At the ML-r²SCAN+rVV10 level, C$_{18}$H$_{28}$FeN$_{14}$O$_2$Se$_2$ (P$\bar{1}$, triclinic) shows an effective mass (holes) of 16 m_0.
At the ML-r²SCAN+rVV10 level, EuSr$_2$Na$_3$PSb$_2$ (Amm2, orthorhombic) shows an effective mass (holes) of 10 m_0.
At the ML-r²SCAN+U level, VAsO$_4$ (Pnma, orthorhombic) shows an effective mass (holes) of 6 m_0.
According to ML-r2SCAN, Ti$_7$HfO$_{16}$ (Immm, orthorhombic) has an effective mass (holes) of 1.7 m_0.
According to ML-r²SCAN+rVV10, Rb$_2$CsI$_2$Cl (P4$_2$/mmc, tetragonal) has an effective mass (holes) of 2.9 m_0.
At the ML-r²SCAN+U level, CuNa$_5$O$_2$Te (P4/mmm, tetragonal) shows an effective mass (holes) of 4 m_0.
At the ML-r2SCAN level, Li$_5$ClO$_6$ (C2/m, monoclinic) shows an effective mass (holes) of 2.8 m_0.
At the ML-r2SCAN level, Cr$_4$InLiTe$_8$ (F$\bar{4}$3m, cubic) shows an effective mass (holes) of 1.2 m_0.
At the ML-r²SCAN+rVV10 level, MgRaPoGe$_4$Te$_7$ (P2$_1$, monoclinic) shows an effective mass (holes) of 0.6 m_0.
According to ML-r2SCAN, CdSe$_2$ (Pa$\bar{3}$, cubic) has an effective mass (holes) of 0.5 m_0.
At the ML-r2SCAN level, BaInF5 (C2/c) shows an effective mass (holes) of 8 m_0.
At the ML-r²SCAN+rVV10, averaged at 300 K level, Sc$_5$RbSe$_8$ (C2/m, monoclinic) shows an average effective mass of holes of 0.6 m_0.